Surrogate-model predictions for materials that may not exist.

At the ML-DFT-r2SCAN level, amorphous SiO2/HfO2 with an oxide layer of 50% Eu and 50% V (remark: a learned potential made the glass; this method failed a lab check; the HfO2 is largely crystalline) shows a gate threshold voltage shift of -0.274 V.
At the ML-DFT-r2SCAN level, an amorphous SiO₂–HfO₂ dielectric stack incorporating a layer of V–Sm–O with cation fractions of 75% V and 25% Sm (remark: a learned potential made the glass; this method failed a lab check; the HfO2 is largely crystalline) shows a gate threshold voltage shift of -0.259 V.
At the ML-DFT-r2SCAN level, an amorphous SiO₂–HfO₂ dielectric stack incorporating a layer of W–Yb–O with cation fractions of 50% W and 50% Yb (remark: a learned potential made the glass; this method failed a lab check; the HfO2 is largely crystalline) shows a gate threshold voltage shift of -0.102 V.
According to ML-DFT-r2SCAN, an amorphous SiO₂–HfO₂ dielectric stack incorporating a layer of Ba–In–O with cation fractions of 75% Ba and 25% In (remark: a learned potential made the glass; this method failed a lab check; the HfO2 is largely crystalline) has a gate threshold voltage shift of -1.149 V.
At the ML-DFT-r2SCAN level, an amorphous SiO₂–HfO₂ dielectric stack incorporating a layer of Be–P–O with cation fractions of 50% Be and 50% P (remark: a learned potential made the glass; this method failed a lab check; the HfO2 is largely crystalline) shows a gate threshold voltage shift of -0.133 V.
At the ML-DFT-r2SCAN level, an amorphous SiO₂–HfO₂ dielectric stack incorporating a layer of Y–Nb–O with cation fractions of 75% Y and 25% Nb (remark: a learned potential made the glass; this method failed a lab check; the HfO2 is largely crystalline) shows a gate threshold voltage shift of -0.284 V.
According to ML-DFT-r2SCAN, amorphous SiO2/HfO2 with an oxide layer of 75% Cs and 25% Mg (remark: a learned potential made the glass; this method failed a lab check; the HfO2 is largely crystalline) has a gate threshold voltage shift of -1.871 V.
According to ML-DFT-r2SCAN, amorphous SiO2/HfO2 with an oxide layer of 50% Lu and 50% Sm (remark: a learned potential made the glass; this method failed a lab check; the HfO2 is largely crystalline) has a gate threshold voltage shift of -0.369 V.
At the ML-DFT-r2SCAN level, an amorphous SiO₂–HfO₂ dielectric stack incorporating a layer of Sm–Ta–O with cation fractions of 75% Sm and 25% Ta (remark: a learned potential made the glass; this method failed a lab check; the HfO2 is largely crystalline) shows a gate threshold voltage shift of -0.357 V.
At the ML-DFT-r2SCAN level, an amorphous SiO₂–HfO₂ dielectric stack incorporating a layer of Eu–V–O with cation fractions of 75% Eu and 25% V (remark: a learned potential made the glass; this method failed a lab check; the HfO2 is largely crystalline) shows a gate threshold voltage shift of -0.337 V.
At the ML-DFT-r2SCAN level, an amorphous SiO₂–HfO₂ dielectric stack incorporating a layer of Zr–Rb–O with cation fractions of 75% Zr and 25% Rb (remark: a learned potential made the glass; this method failed a lab check; the HfO2 is largely crystalline) shows a gate threshold voltage shift of -0.674 V.
At the ML-DFT-r2SCAN level, an amorphous SiO₂–HfO₂ dielectric stack incorporating a layer of Ca–Pb–O with cation fractions of 50% Ca and 50% Pb (remark: a learned potential made the glass; this method failed a lab check; the HfO2 is largely crystalline) shows a gate threshold voltage shift of -0.888 V.